Neural-network predictions for known or invented materials

formula, space group, case, functional, remark, result
"antifluorite Ir2P(100)/cubic KCl(100) interface, coincidence cell 2", -, -, ML-r2SCAN+rVV10 with HSE06 band edges, this method failed a lab check, electron barrier 1.8 eV
rhombohedral KTbS2(0001) with a hexagonal Si3N4(0001) overlayer, -, -, ML-r2SCAN+rVV10 with HSE06 band edges, 4f levels left out, valence offset (film less substrate) -1.4 eV
La2Rh9B6, P6/mmm, -, ML-DFT-r2SCAN, -, bulk modulus 215 GPa
junction between Al0.75Ga0.25Sb and GaAs0.375Sb0.625 grown on GaSb(001), -, -, ML-HSE06 with spin–orbit coupling, this method failed a lab check, hole barrier from the first layer into the second -0.3 eV
Ga3RhSc, "Pm-3m, #221", "neutral missing Rh atom (VRh), rhodium-rich environment", ML-DFT-r2SCAN, -, defect formation energy 2.4 eV
Al7InSb7P, Pm, at 300 K, ML-r2SCAN+rVV10, -, isotopically pure lattice thermal conductivity 17 W/(m K)
Ba7Zr(BO3)6, R-3, Nb on Zr's site, ML-r2SCAN with HSE06 band edges, further charges may be stable, transition level above valence band (0/-1) 4.1 eV
CrNb6Nd4Si10, "P3m1, #156", -, ML-DFT-r2SCAN, -, shear modulus 89 GPa
SnZn2Zr2, "Immm, #71", (001) facet, ML-r2SCAN+rVV10, -, surface energy 1.8 J/m2
B2O6SmY, "P21/c, #14", -, ML-DFT-r2SCAN, -, static permittivity 13
AsO4Sb, "P-3m1, #164", -, ML-r2SCAN+rVV10, -, estimated band gap 3.3 eV
AlLa6Zn5, "Cmmm, #65", -, ML-DFT-r2SCAN, -, bulk modulus 49 GPa
a-Si0.84Ta0.16O1.727N0.235, -, -, ML-DFT-r2SCAN, a learned potential made the glass, formation energy -2.6 eV/atom
MgMnO4Zn2, "I-42m, #121", -, ML-DFT-r2SCAN, -, shear modulus 39 GPa
Bi-II, -, dilute Cu impurity, ML-r2SCAN+rVV10, -, heat of solution from its element 1.1 eV
CuLiO9Ti4Zn, "Cmcm, #63", -, ML-DFT-r2SCAN, -, mean electron mass 3 m_e
GeMgO4Zn, "P4122, #91", (114) facet, ML-DFT-r2SCAN, -, ionization energy 6.3 eV
amorphous SiO2–HfO2 dielectric stack whose protactinium oxide interlayer contains 3.6×10¹⁴ cations per square centimetre, -, -, ML-DFT-r2SCAN, a learned potential made the glass; this method failed a lab check; the HfO2 is largely crystalline, threshold shift -0.21 V
amorphous As12Pb14Zn74, -, -, ML-r2SCAN+rVV10, a learned potential made the glass, Young's modulus 52 GPa
AgKMnS4Sn, "P-1, #2", -, ML-r2SCAN+rVV10, -, mean electron mass 0.5 m_e
Ba5Pd4Te, "P-4m2, #115", (001) facet, ML-DFT-r2SCAN, -, work function 2.6 eV
BrO10P3Sr3, "Pnma, #62", -, ML-DFT-r2SCAN, -, energy of formation -3.0 eV/atom
La3O3(PO4), R3m, -, ML-DFT-r2SCAN, -, bulk modulus 106 GPa
a-In14As39Te32Se15 (at.%), -, -, ML-r2SCAN+rVV10, a learned potential made the glass, Young's modulus 23 GPa
Ag4Al2Zr, "I4/mmm, #139", (110) facet, ML-DFT-r2SCAN, -, adsorption energy of NH3 by r2SCAN -1.1 eV
junction between LaGa0.75Sc0.25O3 and BiScO3 grown on LSAT(001), -, -, an ML model of a dielectric-dependent hybrid with spin–orbit coupling, this method failed a lab check, electron barrier from the first layer into the second -1.9 eV
olivine-type Ca2GeO4(101)/cuprite Cu2O(111) junction, -, -, ML-r2SCAN+rVV10, this method failed a lab check, work of separation 1.4 J/m²
a-Ge19As19S62 (at.%), -, -, ML-r2SCAN+rVV10, a learned potential made the glass, formation energy -0.2 eV/atom
a-(SiO2)0.718(Nb2O5)0.16(Y2O3)0.122, -, -, ML-r2SCAN+rVV10, a learned potential made the glass, Young's modulus 70 GPa
a-Ge28Sb24Te48 (at.%), -, -, ML-DFT-r2SCAN, a learned potential made the glass, static dielectric constant 40
H6MgSr2, "C2/c, #15", -, ML-DFT-r2SCAN, -, estimated band gap 3.4 eV
CdSe(000-1)–Nb3Rh interface, -, -, ML-DFT-r2SCAN, -, interface energy 0.4 J/m²